Estimated by a model fitted to DFT

We ran surrogate r2SCAN+rVV10 on an orthorhombic Cr$_{3}$C$_{2}$(001)/orthorhombic Ni$_{2}$Si(101) junction and found that its interface separation energy is 4.23 J m-2.
We ran surrogate r2SCAN+rVV10 on R-3m Y2C(0001) on P63/mmc Dy(10-11) and found that its interface separation energy is 1.8 J m-2.
We ran surrogate r2SCAN+rVV10 on the Mo-terminated Mo$_{3}$Si(001)–Au(001) interface (remark: this method has passed no lab check, and failed one on pairs that react) and found that its work of interfacial separation per unit area is 3.23 J m-2.
We ran surrogate r2SCAN+rVV10 on an orthorhombic PtSi(011)/hexagonal CuI(10$\bar{1}$0) junction (remark: this method failed a lab check: work of separation) and found that its interface separation energy is 0.84 J m-2.
We ran surrogate r2SCAN+rVV10 on a cubic Co(110)/cubic Mo$_{3}$Ga(111) junction and found that its interface separation energy is 5 J m-2.
When an orthorhombic RuB$_{2}$(100)/tetragonal YB$_{4}$(100) junction is calculated with surrogate r2SCAN+rVV10, the interface separation energy is 2.67 J m-2.
We ran surrogate r2SCAN+rVV10 on a cubic VRh$_{3}$(100)/tetragonal CuAlTe$_{2}$(103) junction (remark: this method failed a lab check: work of separation) and found that its interface separation energy is 2.76 J m-2.
When a tetragonal NbIr(100)/rhombohedral LaCuO$_{3}$(01$\bar{1}$2) junction is calculated with surrogate r2SCAN+rVV10, the interface separation energy is 6.77 J m-2.
We ran surrogate r2SCAN+rVV10 on a trigonal Sb$_{2}$Te(0001)/rhombohedral NaRhO$_{2}$(10$\bar{1}$4) junction (remark: this method failed a lab check: work of separation) and found that its interface separation energy is 0.7 J m-2.
We ran surrogate r2SCAN+rVV10 on a hexagonal MgB$_{2}$(10$\bar{1}$0)/rhombohedral Pt$_{2}$Te$_{3}$(0001) junction and found that its interface separation energy is 1.23 J m-2.
We ran surrogate r2SCAN+rVV10 on a cubic MgAu(110)/rhombohedral Bi(01$\bar{1}$2) junction and found that its interface separation energy is 1.12 J m-2.
When a tetragonal MoSi$_{2}$(101)/cubic ErMg(111) junction is calculated with surrogate r2SCAN+rVV10, the interface separation energy is 3.21 J m-2.
We ran surrogate r2SCAN+rVV10 on an orthorhombic ZrGe$_{2}$(021)/tetragonal KrF$_{2}$(112) junction (remark: this method failed a lab check: work of separation) and found that its interface separation energy is 2.83 J m-2.
We ran surrogate r2SCAN+rVV10 on a tetragonal ZrS(001)/hexagonal HfB$_{2}$(11$\bar{2}$0) junction and found that its interface separation energy is 2.37 J m-2.
When a hexagonal Cr$_{2}$AlC(10$\bar{1}$0)/cubic BeTe(110) junction is calculated with surrogate r2SCAN+rVV10 (remark: this method failed a lab check: work of separation), the interface separation energy is 0.67 J m-2.
We ran surrogate r2SCAN+rVV10 on R-3c InF3(01-12) on Pnma TlAgTe(101) and found that its interface separation energy is 0.66 J m-2.